WMnIn2 [P4mm, #99] by ML-DFT (r2SCAN) -> elastic stiffness constant C13 65 GPa
Sc4PdGaSi2 [R-3m, #166] by ML-DFT (r2SCAN) -> elastic stiffness constant C13 51 GPa
Ca2RhAuN [P4/mmm, #123] by ML-DFT (r2SCAN) -> elastic stiffness constant C13 42 GPa
AuTe2Br [Cm, #8] by ML-r²SCAN+rVV10 -> elastic stiffness constant C13 17 GPa
BaLa2Se4 [Cmcm, #63] by ML-DFT (r2SCAN) -> elastic stiffness constant C13 32 GPa
Al6Ru5 [C2/m, #12] by ML-DFT (r2SCAN) -> elastic stiffness constant C13 116 GPa
InReICl3 [Ama2, #40] by ML-r²SCAN+rVV10 -> elastic stiffness constant C13 9 GPa
Sr2MgSnN [P4/mmm] by ML-DFT (r2SCAN) -> elastic stiffness constant C13 31 GPa
Sr6LaPd17 [R3m, #160] by ML-DFT (r2SCAN) -> elastic stiffness constant C13 71 GPa
Ca4In4Ga2CuPt9 [Amm2, #38] by ML-DFT (r2SCAN) -> elastic stiffness constant C13 89 GPa
MgCr3(BiO4)4 [Pm] by ML-r²SCAN+U -> elastic stiffness constant C13 28 GPa
Ba2Cu2HfS5 [C2/m, #12] by ML-DFT (r2SCAN) -> elastic stiffness constant C13 37 GPa
BaAgScTe3 [P21/m] by ML-r²SCAN+rVV10 -> elastic stiffness constant C13 27 GPa
Y3Ag2Au4 [C2/m, #12] by ML-DFT (r2SCAN) -> elastic stiffness constant C13 66 GPa
C6H4GaCl3Te2Se [C2/m] by ML-r²SCAN+rVV10 -> elastic stiffness constant C13 8 GPa
HfRh4Zn2Ga [P4/mmm] by ML-DFT (r2SCAN) -> elastic stiffness constant C13 159 GPa